Output of a DFT surrogate for real and hypothetical materials.

[ML-HSE06 + SOC] CdTe/ZnSe0.1875Te0.8125 on ZnTe(110) (remark: this method failed a lab check): valence-band offset (CdTe minus ZnSe0.1875Te0.8125) = 0.35 eV
[ML-HSE06 + SOC] In0.8125Al0.1875P/AlSb on InP(110) (remark: this method failed a lab check): valence-band offset (In0.8125Al0.1875P minus AlSb) = -1.01 eV
[ML-HSE06 + SOC] junction between In0.75Al0.25P and ZnS0.0625Se0.375Te0.5625, strained to GaAs (001) (remark: this method failed a lab check): valence-band offset (In0.75Al0.25P minus ZnS0.0625Se0.375Te0.5625) = -0.41 eV
[ML-HSE06 + SOC] junction between In0.625Ga0.375As0.5625P0.4375 and In0.625Al0.375As0.8125Sb0.1875, strained to InAs (001) (remark: this method failed a lab check): valence-band offset (In0.625Ga0.375As0.5625P0.4375 minus In0.625Al0.375As0.8125Sb0.1875) = 0.00 eV
[ML-HSE06 + SOC] junction between InP and Al0.75Ga0.25As0.5625Sb0.4375, strained to InP (001) (remark: this method failed a lab check): valence-band offset (InP minus Al0.75Ga0.25As0.5625Sb0.4375) = -0.49 eV
[ML-HSE06 + SOC] In0.3125Ga0.6875As0.125Sb0.875/InAs0.8125P0.1875 on GaSb(110) (remark: this method failed a lab check): valence-band offset (In0.3125Ga0.6875As0.125Sb0.875 minus InAs0.8125P0.1875) = 0.69 eV
[ML-HSE06 + SOC] junction between In0.1875Al0.125Ga0.6875N and Al0.8125Ga0.1875N, strained to AlN (0001) (remark: this method failed a lab check): valence-band offset (In0.1875Al0.125Ga0.6875N minus Al0.8125Ga0.1875N) = 0.93 eV
[ML-HSE06 + SOC] junction between Cd0.625Mg0.375Te and MgTe, strained to CdTe (001) (remark: this method failed a lab check): valence-band offset (Cd0.625Mg0.375Te minus MgTe) = 0.43 eV
[ML-HSE06 + SOC] junction between Al0.5625Ga0.4375Sb and In0.5Ga0.5Sb, strained to InAs (001) (remark: this method failed a lab check): valence-band offset (Al0.5625Ga0.4375Sb minus In0.5Ga0.5Sb) = -0.40 eV
[ML-HSE06 + SOC] junction between AlAs0.125Sb0.875 and AlSb, strained to GaSb (110) (remark: this method failed a lab check): valence-band offset (AlAs0.125Sb0.875 minus AlSb) = -0.09 eV
[ML-HSE06 + SOC] junction between In0.125Ga0.875As0.8125P0.1875 and Si0.6875Ge0.3125, strained to Ge (110) (remark: this method failed a lab check): valence-band offset (In0.125Ga0.875As0.8125P0.1875 minus Si0.6875Ge0.3125) = -0.15 eV
[ML-HSE06 + SOC] junction between Si0.25Ge0.75 and Si0.3125Ge0.6875, strained to Ge (001) (remark: this method failed a lab check): valence-band offset (Si0.25Ge0.75 minus Si0.3125Ge0.6875) = 0.03 eV
[ML-HSE06 + SOC] junction between In0.75Al0.25As0.75Sb0.25 and AlAs0.3125Sb0.6875, strained to InAs (110) (remark: this method failed a lab check): valence-band offset (In0.75Al0.25As0.75Sb0.25 minus AlAs0.3125Sb0.6875) = 0.03 eV
[ML-HSE06 + SOC] CdSe/Zn0.5Mg0.5Te on Ge(110) (remark: this method failed a lab check): valence-band offset (CdSe minus Zn0.5Mg0.5Te) = -0.64 eV
[ML-HSE06 + SOC] MgSe0.9375Te0.0625/In0.875Al0.125As on InP(001) (remark: this method failed a lab check): valence-band offset (MgSe0.9375Te0.0625 minus In0.875Al0.125As) = -1.52 eV
[ML-HSE06 + SOC] junction between Hg0.5625Zn0.375Mg0.0625S0.625Se0.125Te0.25 and In0.3125Al0.6875As0.9375Sb0.0625, strained to InAs0.5625P0.4375 (001) (remark: this method failed a lab check): valence-band offset (Hg0.5625Zn0.375Mg0.0625S0.625Se0.125Te0.25 minus In0.3125Al0.6875As0.9375Sb0.0625) = -0.26 eV
[ML-HSE06 + SOC] InAs0.875Sb0.125/In0.1875Ga0.8125As0.375Sb0.625 on GaSb(001) (remark: this method failed a lab check): valence-band offset (InAs0.875Sb0.125 minus In0.1875Ga0.8125As0.375Sb0.625) = -0.32 eV
[ML-HSE06 + SOC] In0.75Al0.25P/Al0.125Ga0.875As on InP(001) (remark: this method failed a lab check): valence-band offset (In0.75Al0.25P minus Al0.125Ga0.875As) = -0.60 eV
[ML-HSE06 + SOC] junction between Si and Si0.375Ge0.5625Sn0.0625, strained to Si0.75Ge0.25 (001) (remark: this method failed a lab check): valence-band offset (Si minus Si0.375Ge0.5625Sn0.0625) = -0.69 eV
[ML-HSE06 + SOC] Al0.125Ga0.875N/In0.0625Al0.9375N on In0.25Ga0.75N(10−10) (remark: this method failed a lab check): valence-band offset (Al0.125Ga0.875N minus In0.0625Al0.9375N) = 0.43 eV
[ML-HSE06 + SOC] junction between In0.25Al0.75P and Ge, strained to Al0.9375Ga0.0625As (001) (remark: this method failed a lab check): valence-band offset (In0.25Al0.75P minus Ge) = -1.40 eV
[ML-HSE06 + SOC] junction between Zn0.25Cd0.75Se and In0.9375Al0.0625As, strained to InP (001) (remark: this method failed a lab check): valence-band offset (Zn0.25Cd0.75Se minus In0.9375Al0.0625As) = -0.86 eV
[ML-HSE06 + SOC] In0.25Al0.0625Ga0.6875As/Al0.875Ga0.125As0.75P0.25 on GaAs(001) (remark: this method failed a lab check): valence-band offset (In0.25Al0.0625Ga0.6875As minus Al0.875Ga0.125As0.75P0.25) = 0.66 eV
[ML-HSE06 + SOC] junction between GaAs and Al0.625Ga0.375As, strained to GaP (001) (remark: this method failed a lab check): valence-band offset (GaAs minus Al0.625Ga0.375As) = 0.38 eV